Approximate values from a learned model for real and hypothetical materials.

ML-r2SCAN+rVV10 gives ZnS (110) (F4̄3m) on Si (100) (Fd3̄m) an interfacial dipole of -0.25 eV.
ML-r2SCAN+rVV10 gives Gd₃BiO₃ (100) (C2/m) on ThOTe (001) (P4/nmm) an interfacial dipole of -1.65 eV.
ML-r2SCAN+rVV10 predicts that La₂GeI₂ (0001) (R3̄m) on SrTiO₃ (100) (Pm3̄m) has an interfacial dipole of -0.43 eV.
ML-r2SCAN+rVV10 gives Ga₂O₃ (101̄1) (R3̄c) on Bi₂Se₃O₁₀ (110) (C2/c) an interfacial dipole of 0.47 eV.
ML-r2SCAN+rVV10 gives CaSnF₆ (011̄2) (R3̄) on CuGaSe₂ (110) (I4̄2d) an interfacial dipole of -0.38 eV.
ML-r2SCAN+rVV10 predicts that CuAu₃ (111) (Pm3̄m) on BaSnO₃ (100) (Pm3̄m) has an interfacial dipole of 0.69 eV.
ML-r2SCAN+rVV10 predicts that Nb₂O₅ (100) (C2/c) on InP (111)A (F4̄3m), coincidence cell 3 has an interfacial dipole of 0.45 eV.
ML-r2SCAN+rVV10 predicts that P63/mmc Mg(0001) on P4mm BaTiO3(110) has an interfacial dipole of 0.15 eV.
ML-r2SCAN+rVV10 predicts that Sn (110) (I4₁/amd) on YNiSb (110) (F4̄3m) has an interfacial dipole of 0.98 eV.
ML-r2SCAN+rVV10 gives R-3m Ge4As2Te7(0001) on Fm-3m SnF3(100) an interfacial dipole of -0.37 eV.
ML-r2SCAN+rVV10 predicts that F-43m GaSb(110) on P21/c La2Si2O7(001) has an interfacial dipole of 0.66 eV.
ML-r2SCAN+rVV10 predicts that Pn-3m Ag2O(110) on P-4m2 AlGaAs2(112) [zincblende (110)] has an interfacial dipole of -0.56 eV.
ML-r2SCAN+rVV10 gives Ag (111) (Fm3̄m) on Tl₂O (0001) (R3̄m) an interfacial dipole of 0.62 eV.
ML-r2SCAN+rVV10 gives KZnF₃ (110) (Pm3̄m) on RbI (110) (Fm3̄m) an interfacial dipole of 1.01 eV.
ML-r2SCAN+rVV10 gives Fm-3m Na2Se(111) on Immm Rb2PtS2(011), fit 2 an interfacial dipole of 0.52 eV.
ML-r2SCAN+rVV10 gives P4/mmm TiAlN2(001) [rock salt (100)] on R-3m AgScO2(01-12) an interfacial dipole of -1.32 eV.